These calculated values have been blurred a little, so none is exact

Q: What does approximate HSE06 give for a vanadium-for-silicon substitution neighboring a carbon monovacancy in 4H-SiC?
A: The trap level Et − Ev (+/0) is 1.06 eV.

Task: estimate the approximate HSE06 result for a V_O vacancy next to a H_i interstitial in monoclinic ZrO2.
Answer: complex binding energy, v_O(+2) + H_i(+1) → v_O–H_i(+3) -0.1 eV

Q: What does approximate HSE06 give for Y substituting for Hf next to substitutional F on the O site in monoclinic HfO2?
A: The 0/-1 transition level relative to the CBM (downward) is -0.39 eV.

Task: estimate the approximate HSE06 result for a missing Zn atom beside a Cl atom occupying a Te site in ZnTe in F-43m.
Answer: transition level for +1/0 relative to the VBM -0.21 eV

Q: What does approximate HSE06 give for Al on Ti's site next to a vacancy of O in antiferrodistortive SrTiO3 (remark: sensitive to the host's soft mode; the perfect host can distort, which the reference lacks)?
A: The binding energy of the +2 complex is 0.25 eV.

Task: estimate the approximate HSE06 result for one C atom in place of a host N atom next to C at a site normally held by N in hexagonal GaN.
Answer: +2/-1 level below the conduction band minimum 2.36 eV

Task: estimate the approximate HSE06 result for Be occupying one Al site immediately neighbouring Ge at a site normally held by Al in wurtzite AlN.
Answer: E_B (neutral) 4.78 eV

Q: What does approximate HSE06 give for In on the Ge sublattice next to the Ge vacancy in germanium?
A: The energy gain upon In_Ge(-1) + v_Ge(0) → In_Ge–v_Ge(-1) is 1.58 eV.

Task: estimate the approximate HSE06 result for a vacancy on the O sublattice next to the O vacancy in hexagonal La2O3 in P-3m1.
Answer: association energy for v_O(0) + v_O(0) → v_O–v_O(0) -0.18 eV

Q: What does approximate HSE06 give for P migration by the interstitial mechanism in Al2O3 in C2/m (θ-phase, charge +5) (remark: r2SCAN's barrier changed by +0.41 eV from the smaller supercell to the larger, so it may not be converged in the cell's size; In r2SCAN a form with the displaced host atom further from the guest, or the host further rearranged, lies up to 0.6 eV below the lowest compact form)?
A: The hopping barrier for long-range diffusion (along [0 1 0]) is 2.92 eV.

Q: What does approximate HSE06 give for Be on B's site next to Be on B's site in h-BN in P63/mmc?
A: The binding energy (positive if they attract) (Be_B(0) + Be_B(0) + h⁺ → Be_B–Be_B(+1)) is 0.37 eV.

Q: What does approximate HSE06 give for a nearest-neighbor pair of oxygen at a nitrogen site and a Hf_Si substitution in β-Si3N4 in P63/m (remark: the host may rearrange around Hf_Si–O_N(-1))?
A: The distance of the +1/-1 level below the conduction band is 1.53 eV.

Q: What does approximate HSE06 give for a complex of P at a Te site and a missing Cd atom in cubic CdTe (remark: the host may rearrange around P_Te–v_Cd(0); P_Te–v_Cd can rearrange into a lower defect)?
A: The neutral complex dissociation energy is 0.29 eV.

Q: What does approximate HSE06 give for the Al_C-N_C pair in diamond?
A: The -1/-2 level, VBM-referenced is 4.96 eV.

Q: What does approximate HSE06 give for Mg on Ga's site next to interstitial H in β-Ga2O3?
A: The binding energy evaluated at mid-gap is 0.59 eV.

Q: What does approximate HSE06 give for Ag at a site normally held by Zn in the first coordination shell of F occupying one O site in wurtzite ZnO?
A: The binding energy of the 0 complex is 1.22 eV.

Q: What does approximate HSE06 give for a Si_Ge substitution beside Ga substituting for Ge in rutile GeO2 in P42/mnm?
A: The 0/-1 charge-state transition energy above the VBM is 0.14 eV.

Task: estimate the approximate HSE06 result for substitutional Mo on the In sublattice beside Ga in place of one In atom in bixbyite In2O3.
Answer: ε(+3/+2) − E_V 1.85 eV

Q: What does approximate HSE06 give for a single F atom replacing O immediately neighbouring one B atom in place of a host Be atom in wurtzite BeO (remark: B_Be–F_O can rearrange into a lower defect)?
A: The binding energy (attraction positive) for B_Be(-1) + F_O(-1) → B_Be–F_O(-2) is 2.07 eV.

Task: estimate the approximate HSE06 result for Ga on Hf's site next to Ti on Hf's site in HfZrO4 in Pc (an ordered alloy) (remark: the host may rearrange around Ga_Hf–Ti_Hf(+1); the host may rearrange around Ga_Hf–Ti_Hf(+2)).
Answer: +2/+1 level, VBM-referenced 0.82 eV

Q: What does approximate HSE06 give for substitutional Si on the Al sublattice beside Hf on the Al site in rhombohedral LaAlO3 in R-3c?
A: The binding energy of the neutral pair is -0.23 eV.

Task: estimate the approximate r2SCAN result for the C interstitial in the +4 charge state in bixbyite Y2O3.
Answer: rate-limiting migration barrier (in all three dimensions) 1.69 eV

Task: estimate the approximate HSE06 result for a complex of the K_i defect and a single C atom replacing O at nearest-neighbour separation in alpha-quartz SiO2 in P3221.
Answer: position of the +1/0 level above the VBM 2.97 eV

Q: What does approximate HSE06 give for the nearest-neighbour pair of B occupying one Ge site and the F_i defect in zinc-blende SiGe (an ordered alloy) (remark: B_Ge–F_i(0) can rearrange into a lower defect; B_Ge–F_i can rearrange into a lower defect)?
A: The 0/-2 thermodynamic level (from VBM) is 0.89 eV.